Estimates for ideal, clean interfaces

Pm-3m LuMg(100) on Fm-3m BaF2(111) by ML-predicted r2SCAN+rVV10 (remark: this method failed a lab check: work of separation) => interfacial work of separation 1.13 J/m^2
SrNbO3 (010) (Pnma)/Ni3N (10-11) (P6322) interface by ML-predicted r2SCAN+rVV10 => interfacial work of separation 3.03 J/m^2
Rh(111) on SiO2(100) (rutile structure) by ML-predicted r2SCAN+rVV10 (remark: this method failed a lab check: a work of adhesion's change between two substrates) => interfacial work of separation 0.43 J/m^2
I4/mcm Ta5Ge3(110) on P42/mnm CoF2(101) by ML-predicted r2SCAN+rVV10 (remark: this method failed a lab check: work of separation) => interfacial work of separation 2.11 J/m^2
P63/mmc Ti2AlN(0001) on Pm-3m Ti3AlN(100) by ML-predicted r2SCAN+rVV10 => interfacial work of separation 3.79 J/m^2
CaSnO3 (10-14) (R-3)/HfGeTe4 (010) (Cmc21) interface by ML-predicted r2SCAN+rVV10 => interfacial work of separation 0.34 J/m^2
Mo (111) (Im-3m)/BAs (111)B (F-43m) interface by ML-predicted r2SCAN+rVV10 (remark: this method failed a lab check: work of separation) => interfacial work of separation 3.62 J/m^2
Fm-3m Ir(111) on Pnma SrCaGe(001) by ML-predicted r2SCAN+rVV10 (remark: this method failed a lab check: work of separation) => interfacial work of separation 2.9 J/m^2
MoSe2 (0001) (P63/mmc)/Bi2O2Se (101) (I4/mmm) interface by ML-predicted r2SCAN+rVV10 => interfacial work of separation 0.36 J/m^2
Pb2ZrTiO6 (100) (I4mm) [perovskite (110)]/BaTiO3 (010) (Amm2) interface by ML-predicted r2SCAN+rVV10 => interfacial work of separation 2.75 J/m^2
C2/m Nb6C5(11-1) on Pm-3m TbHg(111) by ML-predicted r2SCAN+rVV10 => interfacial work of separation 3.19 J/m^2
VB (010) (Cmcm)/Mg (0001) (P63/mmc) interface by ML-predicted r2SCAN+rVV10 => interfacial work of separation 2.83 J/m^2
Ta4N5 (100) (I4/m)/Mo (110) (Im-3m) interface by ML-predicted r2SCAN+rVV10 => interfacial work of separation 3.7 J/m^2
Nb2AlC (0001) (P63/mmc)/Co2MnSi (111) (Fm-3m) interface by ML-predicted r2SCAN+rVV10 => interfacial work of separation 5.05 J/m^2
Pt2Si (112) (I4/mmm)/CaSnO3 (001) (Pnma) interface by ML-predicted r2SCAN+rVV10 (remark: this method failed a lab check: work of separation) => interfacial work of separation 1.78 J/m^2
P63/mmc Mo2GaC(10-12) on Pm-3m YZn(110) by ML-predicted r2SCAN+rVV10 => interfacial work of separation 3.08 J/m^2
Ce (001) on Sc2Si2O7 (110) by ML-predicted r2SCAN+rVV10 (remark: this method failed a lab check: a work of adhesion's change between two substrates) => interfacial work of separation 1.3 J/m^2
NdZn (110) (Pm-3m)/TiO2 (112) (I41/amd) interface by ML-predicted r2SCAN+rVV10 (remark: this method failed a lab check: work of separation) => interfacial work of separation 1.78 J/m^2
YPd3 (100) (Pm-3m)/NiSi (011) (Pnma) interface by ML-predicted r2SCAN+rVV10 => interfacial work of separation 3.63 J/m^2
CuSe2 (101) (Pnnm)/Mo2GaC (10-10) (P63/mmc) interface by ML-predicted r2SCAN+rVV10 => interfacial work of separation 1.51 J/m^2
Al (111) (Fm-3m)/CuAl2 (211) (I4/mcm) interface by ML-predicted r2SCAN+rVV10 => interfacial work of separation 2.15 J/m^2
YIr2 (100) (Fd-3m)/MoS2 (0001) (P63/mmc) interface by ML-predicted r2SCAN+rVV10 (remark: this method failed a lab check: work of separation) => interfacial work of separation 1.45 J/m^2
Im-3m Li(110) on C2/c Cu6Sn5(100) by ML-predicted r2SCAN+rVV10 => interfacial work of separation 1.92 J/m^2
ZrH2 (101) (I4/mmm)/Ti2GaN (0001) (P63/mmc) interface by ML-predicted r2SCAN+rVV10 => interfacial work of separation 3.28 J/m^2
Pm-3m ScRh3(100) on P4/mmm MnPt(101) by ML-predicted r2SCAN+rVV10 => interfacial work of separation 4.21 J/m^2
TiS2 (0001) (P-3m1)/ScPdSb (110) (F-43m) interface by ML-predicted r2SCAN+rVV10 => interfacial work of separation 1.16 J/m^2
TiB (210) (Pnma)/Cs (100) (Im-3m) interface by ML-predicted r2SCAN+rVV10 => interfacial work of separation 0.85 J/m^2
Cmcm TiSi2(021) on Fm-3m LaH2(111) by ML-predicted r2SCAN+rVV10 => interfacial work of separation 2.1 J/m^2
Pt (111) on YAlO3 (001) by ML-predicted r2SCAN+rVV10 (remark: this method failed a lab check: a work of adhesion's change between two substrates) => interfacial work of separation 1.47 J/m^2
F-43m CdS(111)A on R-3c Ga2O3(0001) by ML-predicted r2SCAN+rVV10 => interfacial work of separation 0.56 J/m^2
ZrO2 (001) (P42/nmc)/Ca4P2O (001) (I4/mmm) interface by ML-predicted r2SCAN+rVV10 => interfacial work of separation 0.88 J/m^2
CuInSe2 (101) (I-42d)/MnTe (0001) (P63/mmc) interface by ML-predicted r2SCAN+rVV10 => interfacial work of separation 0.54 J/m^2